These calculated values have been blurred a little, so none is exact.

Approximate DFT-HSE06 | the (Se_Si + S_Si) complex in Si | complex binding energy (energy cost of separating the pair) for neutral pair from neutral constituents | 2.5 eV
The predicted complex binding energy (energy cost of separating the pair) for neutral pair from neutral constituents for Be on Ga's site next to Si on Ga's site in zinc-blende GaAs (F-43m), using approximate DFT-HSE06, is 1.70 eV.
Note that the approximate DFT-HSE06 complex binding energy (energy cost of separating the pair) for neutral pair from neutral constituents for F on O's site next to interstitial O in cubic Y2O3 (Ia-3) (remark: the host may rearrange around F_O–O_i(0)) is 2.9 eV.
Approximate DFT-HSE06 complex binding energy (energy cost of separating the pair) for neutral pair from neutral constituents for the (Hᵢ + Mg_C) complex in C (#227): about 3.77 eV.
Applied to the (Oᵢ + Zr_Ga) complex in beta-Ga₂O₃ (#12), approximate DFT-HSE06 gives the complex binding energy (energy cost of separating the pair) for neutral pair from neutral constituents as about 1.78 eV.
The entry for the (Zn_In + Hf_In) complex in bixbyite In₂O₃ records the approximate DFT-HSE06 complex binding energy (energy cost of separating the pair) for neutral pair from neutral constituents as about 1.9 eV.
Question: For the (V_Ge + As_Ge) complex in tetragonal GeO₂ (remark: the host may rearrange around As_Ge–v_Ge(0); As_Ge–v_Ge can rearrange into a lower defect; v_Ge(0) can rearrange into a lower defect; the host may rearrange around v_Ge(0); v_Ge can rearrange into a lower defect), what is the complex binding energy (energy cost of separating the pair) for neutral pair from neutral constituents in approximate DFT-HSE06? Answer: 3.08 eV.
The complex binding energy (energy cost of separating the pair) for neutral pair from neutral constituents obtained with approximate DFT-HSE06 for the (Oᵢ + As_Si) complex in 4H-SiC is -0.4 eV.
The table lists the approximate DFT-HSE06 complex binding energy (energy cost of separating the pair) for neutral pair from neutral constituents for the (Y_Al + Si_Al) complex in AlN as 0.42 eV.
Q: What is the approximate DFT-HSE06 complex binding energy (energy cost of separating the pair) for neutral pair from neutral constituents for the (V_Y + Zr_Y) complex in cubic Y₂O₃ (#206)? A: 3.94 eV.
With exchange and correlation described by approximate DFT-HSE06, the complex binding energy (energy cost of separating the pair) for neutral pair from neutral constituents for the (Liᵢ + Be_Ga) complex in beta-Ga₂O₃ is 4.6 eV.
The entry for the (V_S + P_S) complex in 2H-MoS₂ (#194) records the approximate DFT-HSE06 complex binding energy (energy cost of separating the pair) for neutral pair from neutral constituents as -0.1 eV.
The predicted complex binding energy (energy cost of separating the pair) for neutral pair from neutral constituents for C on O's site next to Sr on Hf's site in HfO2 (Pca21), using approximate DFT-HSE06, is 5.46 eV.
For a system consisting of the (V_La + N_O) complex in rhombohedral perovskite LaAlO₃ (remark: the host may rearrange around N_O–v_La(0)), the approximate DFT-HSE06 complex binding energy (energy cost of separating the pair) for neutral pair from neutral constituents is 3.78 eV.
